1. ML MoSSe (Se side down)/ZrSiSe: ML-r2SCAN+rVV10 with HSE06 band edges (remark: this method failed a lab check) barrier height Φ$_{Bn}$ 1.35 eV
2. Ag$_{2}$RaO$_{2}$ (space group I4$_{1}$/amd), (210) face, from the bulk band edges: ML-r2SCAN ionization potential 4.10 eV
3. non-crystalline Al$_{2}$O$_{3}$-Y$_{2}$O$_{3}$-La$_{2}$O$_{3}$ (molar ratio 58:32:10): ML-r2SCAN+rVV10 (remark: a learned potential made the glass) Young's modulus E 117 GPa
4. a-Co$_{71}$Si$_{18}$Ta$_{11}$: ML-r2SCAN (remark: a learned potential made the glass) formation energy E$_{f}$ -0.09 eV/atom